Estimates, from a fitted model

Each compound, then its ML-estimated thermal conductivity [W/(cm K)]
GeSn3Se8 0.014
NaSrF3 0.029
ZnIn4Sb4S 0.029
Fe2CuSe4 0.028
Ca(HSe)2 0.042
Zr1.064Mg0.056Ir0.98Sb0.9 0.067
NaLaPb2O6 0.019
Al0.9Ga0.1N 0.28
Hf2AuF11 0.015
MoSe6IBr6 0.0061
ordered Ca0.5Sr0.5AgSeF 0.011
CdS0.1Te0.9 0.021
K3Be2F7 0.020
LaOPS2 0.018
AgHg2GaTe4 0.009
Zn0.2Mg0.8S 0.043